A fitted model's guesses for materials that may not exist:

ML-r2SCAN+rVV10 run on amorphous Hf0.52P0.37Si0.11O0.874N0.874 (remark: a learned potential made the glass) finished: Young's modulus = 142 GPa